Estimated by a model fitted to DFT

estimated r2SCAN+rVV10 predicts that trigonal BaZnO2(0001) on hexagonal K3As(10-10) has a work of separation of 0.9 J/m².
estimated r2SCAN+rVV10 predicts that a film of Rh(111) on MgF2(100) (rutile structure) (remark: this method failed a lab check: a work of adhesion's change between two substrates) has a work of separation of 0.4 J/m².
estimated r2SCAN+rVV10 gives Cmce Ga(100) on Pm-3n Nb3Te(111) a work of separation of 3.3 J/m².
estimated r2SCAN+rVV10 gives hexagonal Ti2GaC(0001) on tetragonal NbAs(101) a work of separation of 3.8 J/m².
estimated r2SCAN+rVV10 predicts that cubic ZrRu(100) on cubic RbF(100) (remark: this method failed a lab check: work of separation) has a work of separation of 0.6 J/m².
estimated r2SCAN+rVV10 gives orthorhombic YGe3(010) on tetragonal Zr3Ge(100) a work of separation of 3.6 J/m².
estimated r2SCAN+rVV10 gives β-Mo2N(001) on tetragonal LaCuOSe(100) (remark: this method failed a lab check: work of separation) a work of separation of 1.5 J/m².
estimated r2SCAN+rVV10 predicts that orthorhombic PdSi(011) on cubic CaS(100) (remark: this method failed a lab check: work of separation) has a work of separation of 0.7 J/m².
estimated r2SCAN+rVV10 gives fcc Cu(110) on orthorhombic Cr3C2(001) a work of separation of 3.6 J/m².
estimated r2SCAN+rVV10 gives cubic ScB12(100) on orthorhombic GeSe(001) (remark: this method failed a lab check: work of separation) a work of separation of 1.2 J/m².
estimated r2SCAN+rVV10 gives trigonal IrGe4(0001) on α-Pa(110) a work of separation of 3.4 J/m².
estimated r2SCAN+rVV10 gives monoclinic Ir4Si5(001) on tetragonal WSi2(001) a work of separation of 3.4 J/m².
estimated r2SCAN+rVV10 predicts that NaCl-type ThGe(100) on chalcopyrite CaGeN2(001) (remark: this method failed a lab check: work of separation) has a work of separation of 1.9 J/m².
estimated r2SCAN+rVV10 predicts that P6/mmm ZrB2(0001) on 6H SiC(0001)B (remark: this method failed a lab check: work of separation) has a work of separation of 6.2 J/m².
estimated r2SCAN+rVV10 predicts that γ-AgI(110) on cubic CsPbF3(100) has a work of separation of 0.3 J/m².
estimated r2SCAN+rVV10 gives cubic RuAl(100) on C15 MgCu2(100) a work of separation of 4 J/m².